Estimated by a model fitted to DFT

We ran ML-r²SCAN+rVV10 on beryllium telluride (100) covered by chromium tetraboride (101) (remark: this method failed a lab check: work of separation) and found that its work of separation is 1.57 J/m².

We ran ML-r²SCAN+rVV10 on orthorhombic barium titanate (010) covered by Si$_{3}$Ge(110) [diamond structure (100)] and found that its work of separation is 1.34 J/m².